Approximate values from a learned model for known or invented materials (not simulated directly).

1. MgHf4Ge5 in C2/m: ML-r²SCAN plasma frequency 3.04 eV
2. NbSi in Immm: ML-r²SCAN plasma frequency 3.37 eV
3. Ga6H2Ru2Pt3Rh9 in Pmma: ML-r²SCAN plasma frequency 3.88 eV
4. Sc6Al10Si5Ni9 in Cmc2_1: ML-r²SCAN plasma frequency 2.73 eV
5. Mg14CaSb in Amm2: ML-r²SCAN plasma frequency 4.20 eV
6. Rh14Pt7Mo10Zn in Fmm2: ML-r²SCAN plasma frequency 3.72 eV
7. Sn3PdRh2Y3 in P-62m: ML-r²SCAN plasma frequency 3.46 eV
8. ZnScSr4 in P4/mmm: ML-r²SCAN plasma frequency 2.24 eV
9. InV4Te8 in F-43m: ML-r²SCAN+rVV10 plasma frequency 0.76 eV
10. Tl3Th in Pm-3m: ML-r²SCAN plasma frequency 5.93 eV
11. AlPd2Ba in P6_3/mmc: ML-r²SCAN plasma frequency 4.75 eV
12. Co2TiB4 in Immm: ML-r²SCAN plasma frequency 3.54 eV
13. AuNi2Ba2 in Immm: ML-r²SCAN plasma frequency 3.05 eV
14. PtPd6Bi16Ba8 in R-3: ML-r²SCAN+rVV10 plasma frequency 2.19 eV
15. Y4AsI6 in Pbam: ML-r²SCAN+rVV10 plasma frequency 1.80 eV
16. Ti6Ge2Pd2RuRh in P4/mmm: ML-r²SCAN plasma frequency 3.48 eV